ML-r²SCAN+rVV10 gives the Na3BiC(210) surface (No. 221) (from the bulk band edges) a VBM depth below vacuum of 3.13 eV.